Note: every value here is a machine-learned estimate of the named method's result; none was calculated or measured. Some random noise has been added.

Note on the nearest-neighbour configuration of the Ru_i defect and the Co_Si substitutional defect in SiGe (F-43m): binding energy (drop in energy from two distant neutral defects to one neutral pair) with surrogate HSE06 is 1.9 eV.
Checked the surrogate HSE06 pairwise binding energy for substitutional Te on the Si site paired with one Ge atom in place of a host Si atom at nearest-neighbour distance in silicon (remark: all defects neutral) and got 0.84 eV.
Here the defect-defect binding energy for one Cd atom in place of a host Sc atom in the first coordination shell of one Fe atom in an interstitial position in bixbyite Sc2O3 (remark: all defects neutral) is given by surrogate HSE06 as 4.91 eV.
For the Cr(110)/Pd2Si(10-11) (Fe2P structure) stack with N at 9.4 atoms per nm² between the layers (remark: not checked against measurements), the surrogate r2SCAN relaxed work of separation is 1.3 J/m2.
[surrogate r2SCAN] The interface segregation energy (referenced to the dopant inside the semiconductor, negative if the best interface site attracts it) for N at an interstitial site at the interface of NbGe2 on Si(001) (remark: an idealized interface) is -1.7 eV.
We report the surrogate r2SCAN work of adhesion (energy per area to part the interface into relaxed surfaces, leaving the impurity where the energy is lower) for Pt(111) in contact with delafossite-type PdCoO2(01-12) across an interface containing 10.6 atoms/nm² of Cl (remark: not checked against measurements) as 0.57 J/m².
For Mg occupying one Si site at the boundary between Si(111) and a film of Zn (remark: an idealized interface), the segregation energy (negative when the best interface site is more stable than a site inside the semiconductor) expected from surrogate r2SCAN is -1.8 eV.
